Approximate values: calculated results with some random noise added.

Result for an O(N)-Hᵢ pair in β-Si₃N₄ (P6₃/m, no. 176), approximate hybrid DFT (HSE06) level, E_b for p-type limit, E_F = E_v (isolated defects minus complex): about -0.92 eV.
For a C(Si)-V(O) pair in α-quartz SiO₂ (remark: some electrons of C_Si(-2) may be the host's own; the host may rearrange around C_Si(-2)), we find the approximate DFT (r2SCAN) E_b for C(Si)⁻² + V(O)⁰ ⇌ (C(Si)–V(O))⁻² (isolated defects minus complex) to be about 1.62 eV.
We report the approximate PBE0 E_b for N(O)⁰ + N(O)⁺¹ ⇌ (N(O)–N(O))⁺¹ (isolated defects minus complex) for N on O's site next to N on O's site in α-Al2O3 (R-3c) as about 2.27 eV.
Note on a N(O)-S(O) pair in alpha-quartz SiO₂ (P3₂21, no. 154): E_b for N(O)⁰ + S(O)⁺¹ ⇌ (N(O)–S(O))⁺¹ (isolated defects minus complex) with approximate hybrid DFT (HSE06) is 1.59 eV.
